formula & theory & remark & electron barrier height [eV] \\
\hline
orthorhombic FeAl₃Si₂(001) on top of tetragonal BPO₄(100) & ML-r2SCAN+rVV10 with HSE06 band edges & this method failed a lab check & 2.86 \\
I4/mmm MoSi2(001) on P-3m1 La2O3(01-11) & ML-r2SCAN+rVV10 with HSE06 band edges & this method failed a lab check & 1.91 \\